ML estimates for possibly hypothetical materials (not simulated directly):

ML-r2SCAN with hybrid band edges gives the SixHf1−xO2 (x = 0.9)/GaP interface (remark: a learned potential made the glass; this method failed a lab check) an electron barrier of 3.30 eV.